Estimates for ideal, clean interfaces

Zr(10-10) (P63/mmc) on a MgI2(01-11) (P-3m1) substrate | ML-predicted r2SCAN+rVV10 (remark: this method failed a lab check: work of separation) | work per unit area to separate the interface into two free surfaces 1.17 J/m^2
YPt2(100) (Fd-3m) on a NbTe2(20-1) (C2/m) substrate | ML-predicted r2SCAN+rVV10 | work per unit area to separate the interface into two free surfaces 1.58 J/m^2
P63/mmc V2AlC(0001) on Cmce BaSiN2(010) | ML-predicted r2SCAN+rVV10 (remark: this method failed a lab check: work of separation) | work per unit area to separate the interface into two free surfaces 0.73 J/m^2
ZrB12(111) (Fm-3m) on a SrPd5(11-21) (P6/mmm) substrate | ML-predicted r2SCAN+rVV10 | work per unit area to separate the interface into two free surfaces 3.7 J/m^2
P42/mnm MoO2(001) on P4132 Nb3Al2C(100) | ML-predicted r2SCAN+rVV10 | work per unit area to separate the interface into two free surfaces 3.21 J/m^2
Cr2AlC(0001) (P63/mmc) on a LaCuO3(01-12) (R-3c) substrate | ML-predicted r2SCAN+rVV10 | work per unit area to separate the interface into two free surfaces 7.75 J/m^2
PtGe2(110) (Pnnm) on a RbSmS2(10-14) (R-3m) substrate | ML-predicted r2SCAN+rVV10 (remark: this method failed a lab check: work of separation) | work per unit area to separate the interface into two free surfaces 0.75 J/m^2
P6/mmm SrAg5(0001) on Fd-3m YNi2(111) | ML-predicted r2SCAN+rVV10 | work per unit area to separate the interface into two free surfaces 2.31 J/m^2
Cu3Au(110) (Pm-3m) on a RuP2(010) (Pnnm) substrate | ML-predicted r2SCAN+rVV10 (remark: this method failed a lab check: work of separation) | work per unit area to separate the interface into two free surfaces 2.37 J/m^2
ZnTe(100) (F-43m) on a TiCoSb(110) (F-43m) substrate | ML-predicted r2SCAN+rVV10 | work per unit area to separate the interface into two free surfaces 1.12 J/m^2
PbS(110) (Fm-3m) on an AlP(100) (F-43m) substrate | ML-predicted r2SCAN+rVV10 | work per unit area to separate the interface into two free surfaces 0.96 J/m^2
TmMg(100) (Pm-3m) on a CsPbBr3(010) (Pnma) substrate | ML-predicted r2SCAN+rVV10 (remark: this method failed a lab check: work of separation) | work per unit area to separate the interface into two free surfaces 1.79 J/m^2